Neural-network predictions:

| crystal | symmetry | theory | remark | result |
|---|---|---|---|---|
| monoclinic CaSnP2O8 | C2/m | ML-r2SCAN, quasi-harmonic to first order | - | α_V/3 at 300 K (r2SCAN) 9.1 10⁻⁶/K |
| tetragonal In2Zr9Mg | P4/mmm | ML-r2SCAN meta-GGA | - | E_form -0.15 eV/atom |
| SrGa2Se4 | Fddd | ML-r2SCANh | - | high-frequency dielectric constant 5.49 |
| 1L molybdenum ditelluride/1T-TaS2 interface | - | ML-r2SCAN+rVV10 with HSE06 band edges | this method failed a lab check | φ_Bn 1.16 eV |
| glassy Nb–Ti–O (25.8 at.% Nb, 3.2 at.% Ti and 71 at.% O) | - | ML-r2SCAN+rVV10 | a learned potential made the glass | E-modulus 69 GPa |
| tetragonal SnIn2Ba5Te6Se3 | P-4m2 | ML-r2SCAN+rVV10 | without LO-TO splitting | highest-frequency Γ mode without LO–TO splitting 190 1/cm |
| monoclinic Au2Ga6Zn5Ti18Mg4 | C2/m | ML-r2SCAN meta-GGA | - | E_form -0.32 eV/atom |
| glassy SbTeSeS (atomic ratio Sb:Te:Se:S = 13:42:25:20) | - | ML-r2SCAN+rVV10 | a learned potential made the glass | density 4.95 g cm⁻³ |